# Values estimated by a neural network (not calculations)

We ran ML-HSE06 on C9H14O6 [P21] and found that its estimated E_gap is 6.4 eV.
When Ba7Zn7Cu2O16 [P1, no. 1] is calculated with ML-r²SCAN, the direction-averaged coefficient of linear thermal expansion (CLTE) at 300 K is 11 10⁻⁶/K.
We ran ML-r²SCAN on HfCu4Ni7Ag4 [C2, no. 5] and found that its bulk modulus is 160 GPa.
We ran ML-r2SCAN+rVV10 on the Nb2CS2/1L-SnSe contact and found that its unrelaxed interfacial cleavage energy is 0.4 J m⁻².